Estimates, from a fitted model

For each compound: ML-estimated forbidden gap [eV]; ML-estimated ΔH_f [eV/atom]; ML-estimated Debye temperature [K]
O<sub>3</sub>PrSi = 5.30, -3.5, 460
Li2AgAs = 0.90, -0.54, 300
Ag<sub>2</sub>As<sub>2</sub>Se<sub>6</sub>Zn = 1.58, -0.23, 180
CuF<sub>8</sub>Hg<sub>2</sub>Tl<sub>2</sub> = 2.92, -1.7, 180
Ge0.26TePb0.74 = 0.34, -0.32, 170
H<sub>2</sub>LuNO<sub>5</sub> = 4.61, -1.5, 330
Sr<sub>4</sub>SbP<sub>0.92</sub>Dy<sub>0.08</sub>O = 1.48, -1.7, 270
Hf<sub>0.97</sub>Cu<sub>0.03</sub>Se<sub>2</sub> = 1.18, -1.5, 190